Machine-learning estimates, not calculations

Calculations on Te_Ge-Zn_Ge in alpha-Ge with surrogate HSE yield a pair binding energy for neutral defects (positive if bound) of 2.95 eV.
Calculations on Ba_W-Ca_W in 2H-WS2 with ML-estimated HSE yield a pair binding energy for Fermi energy at mid-gap (positive if bound) of 0.99 eV.
Calculations on Mn_Ga-P_Ga in wurtzite GaN (space group P63mc) with surrogate HSE yield a pair binding energy for Fermi energy at the valence band edge (positive if bound) of -1.01 eV.
Calculations on Ni_Hf-Sr_Hf in monoclinic HfO2 (space group P21/c) with ML-predicted HSE yield a pair binding energy for neutral defects (positive if bound) of 1.32 eV.
Calculations on In on Ga's site next to Sb on Ga's site in beta-Ga2O3 (space group C2/m) with ML-HSE yield a pair binding energy for (In_Ga–Sb_Ga)•• from In_Ga× + Sb_Ga•• (positive if bound) of -0.01 eV.
With estimated HSE, we obtain for Be on In's site next to interstitial Fe in InGaZnO4 (space group P2/m) (an ordered alloy) a pair binding energy for (Be_In–Fe_i)• from Be_In′ + Fe_i•• (positive if bound) of 2.01 eV.
Calculations on Be_Si-V_Si in β-Si3N4 with surrogate HSE yield a pair binding energy for (Be_Si–V_Si)′′′ from Be_Si′′ + V_Si′ (positive if bound) of -0.3 eV.
With ML-estimated HSE, we obtain for Nb_Ti-Sn_Ti in anatase TiO2 (space group I41/amd) a pair binding energy for neutral defects (positive if bound) of -0.02 eV.
Calculations on N_As-Zr_Ga in zincblende GaAs (space group F-43m) with surrogate HSE yield a pair binding energy for (N_As–Zr_Ga)• from N_As× + Zr_Ga• (positive if bound) of 0.27 eV.
Calculations on Bi_C-V_C in diamond (C) with ML-estimated HSE yield a pair binding energy for (Bi_C–V_C)• from Bi_C• + V_C× (positive if bound) of 8.95 eV.
Calculations on As_N-Lu_Al in w-AlN with estimated HSE yield a pair binding energy for (As_N–Lu_Al)•• from As_N•• + Lu_Al× (positive if bound) of 0.51 eV.
With ML-estimated HSE, we obtain for Ag_Si-Li_i in diamond cubic Si a pair binding energy for (Ag_Si–Li_i)× from Ag_Si′ + Li_i• (positive if bound) of 0.85 eV.
Calculations on Al on In's site next to Sc on In's site in bixbyite In2O3 (space group Ia-3) with ML-HSE yield a pair binding energy for (Al_In–Sc_In)× from Al_In× + Sc_In× (positive if bound) of -0.02 eV.
With surrogate HSE, we obtain for Hf on Zn's site next to interstitial vanadium (V, which isn't a vacancy) in wurtzite ZnO (space group P63mc) a pair binding energy for (Hf_Zn–vanadium_i)•• from Hf_Zn•• + vanadium_i• + e⁻ (positive if bound) of -0.57 eV.
Calculations on Fe_i-Li_i in quartz-type GeO2 with ML-predicted HSE yield a pair binding energy for (Fe_i–Li_i)′ from Fe_i× + Li_i′ (positive if bound) of 0.55 eV.
With ML-HSE, we obtain for Sr_Si-K_i in orthorhombic Si2N2O (space group Cmc21) a pair binding energy for (Sr_Si–K_i)′′′ from Sr_Si′′ + K_i′ (positive if bound) of -0.19 eV.
Calculations on B on Zr's site next to Ba on Zr's site in monoclinic ZrO2 (space group P21/c) with ML-HSE yield a pair binding energy for (B_Zr–Ba_Zr)′ from B_Zr′ + Ba_Zr× (positive if bound) of 2.21 eV.
With surrogate HSE, we obtain for Al on Si's site next to interstitial Fe in zinc-blende SiGe (space group F-43m) (an ordered alloy) a pair binding energy for (Al_Si–Fe_i)× from Al_Si′ + Fe_i• (positive if bound) of 0.46 eV.
With ML-estimated HSE, we obtain for Be_Hf-V_Hf in monoclinic ordered Hf0.5Zr0.5O2 (space group Pc) (chemically ordered alloy) a pair binding energy for (Be_Hf–V_Hf)× from Be_Hf× + V_Hf× (positive if bound) of 1.78 eV.
With ML-HSE, we obtain for Y_Si-N_i in 4H-SiC a pair binding energy for (Y_Si–N_i)′′ from Y_Si′ + N_i′ (positive if bound) of 0.04 eV.
Calculations on Be_Al-Mg_Al in corundum (Al2O3) with ML-HSE yield a pair binding energy for (Be_Al–Mg_Al)′′ from Be_Al′ + Mg_Al′ (positive if bound) of -0.45 eV.
With ML-predicted HSE, we obtain for In_Zn-V_Se in sphalerite ZnSe a pair binding energy for (In_Zn–V_Se)••• from In_Zn• + V_Se•• (positive if bound) of -0.8 eV.
Calculations on Br_O-Ta_Sn in alpha-SnO with ML-estimated HSE yield a pair binding energy for (Br_O–Ta_Sn)•• from Br_O• + Ta_Sn• (positive if bound) of -0.27 eV.
Calculations on Ti_Mg-Ti_Mg in rocksalt MgO with ML-HSE yield a pair binding energy for neutral defects (positive if bound) of 0.35 eV.